Approximate values: calculated results with some random noise added.

With approximate HSE06, the (-/2-) thermodynamic transition level below the conduction band edge for Sc on the Hf site adjacent to Ti on the Hf site in monoclinic HfO4Zr (Pc, no. 7, an ordered alloy) is about 1.98 eV.
Our approximate r2SCAN estimate of the lowest obtained energy ΔE_min at 3.83 Å defect spacing and charge -1, measured from the closest-pair configuration for an indium–oxygen divacancy in cubic In2O3 is 1.10 eV.
We report the approximate r2SCAN+rVV10 with HSE06 band edges conduction band offset (top layer relative to the bottom layer) for monolayer CdPSe3 stacked on monolayer MoSe2 as about 0.26 eV.
If you need the p-type Schottky barrier for the TiCo2/GaN(0001) metal-semiconductor junction (remark: this method failed its lab check), approximate r2SCAN with HSE06 band edges gives 2.28 eV.
Approximate HSE06 predicts the E_bind (Fermi energy at the valence band edge, isolated defects minus complex) for a substitutional Au dopant adjacent to a substitutional N dopant in c-Si to be 1.5 eV.
We consider La on Sr's site next to Nb on Ti's site in tetragonal SrTiO3 (I4/mcm) (remark: sensitive to the host's soft mode; the perfect host can distort, which the reference lacks), for which the approximate HSE06 E_bind (neutral defects, isolated defects minus complex) is about -0.26 eV.
Approximate r2SCAN puts the interface segregation energy with respect to a bulk-like site in Si0.5Ge0.5 for Tl in place of Ge or Si at the interface of Si0.5Ge0.5 on Si(110) (1.19×10¹⁴ per cm²) (remark: the alloy is an ordered stand-in) at 0.04 eV.
This section concerns Ga_Si at the a-Ti0.50Si0.50/Si contact (plane 3, site 1, 4 Si neighbours, sample 14), whose E_seg relative to the bulk in approximate r2SCAN (VASP, relaxed) is -1.2 eV.
We consider C on the O site adjacent to a F interstitial defect in quartz (O2Si) (P3221, no. 154) (remark: C_O–F_i can rearrange into a lower defect; F_i can rearrange into a lower defect), for which the approximate HSE06 E_bind (C_O⁰ + F_i⁻ ⇌ (C_O-F_i)⁻, isolated defects minus complex) is about 0.83 eV.
Question: For Cl on the O site adjacent to Cl on the O site in α-Al2O3, what is the E_bind (neutral defects, isolated defects minus complex) in approximate HSE06? Answer: about 2.40 eV.
